Surrogate-model predictions

Compound & Functional & Remark & Interfacial work of separation [J/m²] \\
\hline
Fm$\bar{3}$m PbSe (100)/P4/mmm K$_2$PdCl$_4$ (001) interface & surrogate r2SCAN+rVV10 & - & 0.21 \\
Fm-3m Pt(100) on Pm-3n Mo3Ga(110) & surrogate r2SCAN+rVV10 & - & 5.66 \\
P6$_3$mc Ru$_7$B$_3$ (10$\bar{1}$0)/P6$_4$22 TaSi$_2$ (10$\bar{1}$1) interface & surrogate r2SCAN+rVV10 & - & 4.84 \\
Cmcm YGe (010)/Fm$\bar{3}$m Co$_2$MnAl (110) interface & surrogate r2SCAN+rVV10 & - & 2.9 \\
Pm-3m LaMg(110) on Pm-3m SrTiO3(110) & surrogate r2SCAN+rVV10 & this method failed a lab check: work of separation & 2.5 \\
film of Li (110) on OsB$_2$ (110) (ruthenium diboride type) & surrogate r2SCAN+rVV10 & this method has passed no lab check, and failed one on pairs that react & 2.7 \\
Fm$\bar{3}$m GeTe (111)/I4$_1$/amd TbAsO$_4$ (100) interface & surrogate r2SCAN+rVV10 & - & 0.37 \\
Pm$\bar{3}$m TmIn$_3$ (111)/Im$\bar{3}$m Nb (100) interface & surrogate r2SCAN+rVV10 & - & 2.82 \\
P6$_3$mc AlN (11$\bar{2}$0)/R$\bar{3}$m Sr$_3$V$_2$O$_8$ (0001) interface & surrogate r2SCAN+rVV10 & - & 1.18 \\
R$\bar{3}$c TeO$_3$ (0001)/P2$_1$2$_1$2$_1$ ZnO$_2$H$_2$ (010) interface & surrogate r2SCAN+rVV10 & - & 1.59 \\
Pnma Ru$_2$Si (010)/Fm$\bar{3}$m Pt (111) interface & surrogate r2SCAN+rVV10 & - & 4.42 \\
P$\bar{6}$m2 WN (10$\bar{1}$0)/P$\bar{3}$m1 HfTe$_2$ (0001) interface & surrogate r2SCAN+rVV10 & - & 0.49 \\